## Al2GeS5 in P-1
ML-r²SCAN+rVV10 results
formation energy: -0.92 eV/atom

## CdO3Sr in Amm2, (010)-oriented surface
an ML model of the study of adsorption in HSE06 (starting from r²SCAN's structures) results
adsorption energy of OH by HSE06: 0.82 eV

## La in P63/mmc, dilute W solute
ML-DFT-r2SCAN results
heat of solution from its element: 1.89 eV

## Al2Ba5Se8 in P2/c, (11-1)-oriented surface
ML-RPBE results
adsorption energy of CO by RPBE: -0.18 eV

## NW2 in I4/mcm, (210)-oriented surface
ML-DFT-r2SCAN results
work function: 4.55 eV

## Ca4Co3P3PdSb in P-6, (20-21)-oriented surface
ML-DFT-r2SCAN results
work function: 3.53 eV

## BaMg2P2 (0001) covered by Ta (100)
ML-r²SCAN+rVV10 results
remark: this method failed a lab check
work of separation: 1.99 J/m²

## Ge0.3Si0.7O2 gate dielectric on 1L WS2
ML-r²SCAN with hybrid band edges results
remark: a learned potential made the glass; this method failed a lab check
electron barrier: 1.94 eV